Learned estimates of DFT results for possibly hypothetical materials

When Ba2CsTeSe2 [P-3m1, #164] is calculated with ML-r²SCAN, the modulus of elasticity in shear is 10.8 GPa.
We ran ML-r²SCAN+rVV10 on a bilayer of NbMn2S3 (remark: this method failed a lab check) and found that its work of adhesion is 0.350 J/m2.
We ran ML-r²SCAN on La2CaO4 [I-42d, #122] (remark: without LO-TO splitting) and found that its highest phonon wavenumber at q = 0 (without LO–TO splitting) is 493 1/cm.
We ran an ML model of a dielectric-dependent hybrid + spin-orbit coupling on LaScO3/La0.5Bi0.5Al0.25Sc0.75O3 on LSAT(001) (remark: this method failed a lab check) and found that its valence band discontinuity ΔE_v (positive if higher in the first layer) is -0.79 eV.